Estimates, from a fitted model

Columns: ML-estimated Debye temperature θ_D [K]; ML-estimated formation enthalpy [eV/atom]
Ba2Li3SbO6: 387, -2.46
EuBGa: 299, -0.49
Ca0.34La0.66PPd3: 241, -0.96
NaB: 445, 0.03
Ni₆Cr₆Hg: 396, 0.02
K0.5Na0.5Br: 190, -1.96
LiLa: 192, -0.01
TbRu₄Sb₁₂: 262, -0.34
Zr2Ge4C3: 412, -0.20
Sr₂CuTe₀.₃₆W₀.₆₄O₆: 383, -2.39
Si₁.₆Mo₅P₁.₄: 400, -0.43
LaNiGe₃: 305, -0.66
MgAu₂Sn: 180, -0.40
Mo5Si0.7P2.3: 438, -0.48
Rb₁.₈₈K₀.₁₂Se: 144, -1.29
La₀.₉₄Ce₀.₀₆Au₀.₉₇Sb₂: 214, -0.84
MnGa2Ru: 375, -0.32
Ce₅Pt₃: 151, -0.95
Te₀.₅S₀.₅: 166, 0.00
Ag₂BiRu: 174, 0.18
Au₀.₉Sn₀.₁: 138, -0.03
Mg₂.₉₈Y₀.₀₂Sb₂ [#164]: 227, -0.49
Cr1.98Se2.97S0.03: 285, -0.70
ScB₂Rh₃: 542, -0.75
C2FePr: 448, -0.29
Ba0.91K0.09Fe2As2: 287, -0.61
LaNi2P1.84Ge0.16: 417, -1.01
In₄P₆Pt₇: 240, -0.53
SnGa₂₀Mo₄ [#87]: 275, -0.14
Mg₃MnPd₂: 306, -0.48
Sn3Ge4: 271, 0.03
MoAlNi₂: 325, -0.29